Machine-learning estimates, not calculations

1. TiO2 (I41/amd), P interstitial [+3], anatase: surrogate HSE06 migration barrier 1.73 eV
2. bixbyite Y2O3, complex of a vacancy on the Y sublattice and one Ga atom in place of a host O atom at nearest-neighbour separation: ML-predicted HSE06 reaction energy gain for Ga_O(0) + v_Y(-3) → Ga_O–v_Y(-3) 1.72 eV
3. SiC, interstitial Sc carrying total charge +3, 3C: surrogate r2SCAN hopping barrier for long-range diffusion 2.54 eV
4. β-Ga2O3, fluorine in place of one oxygen atom paired with rhenium on the gallium site: estimated HSE06 binding energy (positive if they attract) (F_O(+1) + Re_Ga(+2) → F_O–Re_Ga(+3)) -1 eV
5. ZrO2 (P21/c), Ga migration by the interstitial mechanism, monoclinic, charge -1: ML-predicted r2SCAN kinetic barrier to long-range diffusion 2.17 eV
6. α-Al2O3, Zr on Al's site next to interstitial F: ML-predicted HSE06 energy released by the reaction Zr_Al(+1) + F_i(-1) → Zr_Al–F_i(0) 1.2 eV
7. hexagonal La2O3 (P-3m1), Ti on La's site next to Ti on La's site: surrogate HSE06 E_B (neutral) 0.27 eV
8. 2H-WS2 (P63/mmc), Mo_W substitutional defect and F on the S sublattice side by side: surrogate HSE06 energy lowering upon pairing, F_S(0) + Mo_W(0) → F_S–Mo_W(0) 0.06 eV
9. zincite (ZnO), Mg on Zn's site next to interstitial N: ML-estimated HSE06 binding energy of the 0 complex 0.24 eV
10. rutile GeO2 (P42/mnm), As_Ge-Cu_i pair: ML-predicted HSE06 equilibrium binding energy at mid-gap -0.2 eV
11. wurtzite AlN (P63mc), nearest-neighbor pair of a beryllium atom at an interstitial site and lanthanum substituting for aluminum: ML-HSE06 binding energy of the pair in charge state 0 0.41 eV
12. ferroelectric orthorhombic HfO2, nearest-neighbor pair of a cobalt atom at an interstitial site and substitutional molybdenum on the hafnium sublattice: estimated HSE06 defect-pair binding energy for Mo_Hf(-2) + Co_i(-1) → Mo_Hf–Co_i(-3) 1.07 eV
13. In0.5Ga0.5As, with In and Ga in alternate (001) planes (the real alloy is mostly random), Ca_Ga-W_In pair: ML-predicted HSE06 (remark: shallow levels aren't counted) energy of the +1/0 transition above the valence band top 0.47 eV
14. rock-salt MgO, N_O-Nb_Mg complex: ML-estimated HSE06 binding energy (attraction positive) for N_O(-1) + Nb_Mg(+3) → N_O–Nb_Mg(+2) 2.8 eV
15. silicon, nearest-neighbor pair of a Ni atom at an interstitial site and an extra, interstitial Li atom: ML-predicted HSE06 binding energy when E_F lies at the conduction band's bottom 0.08 eV
16. wurtzite BeO, F on O's site next to interstitial C: ML-HSE06 (remark: shallow levels aren't counted) transition level for +3/+2 relative to the VBM 2.3 eV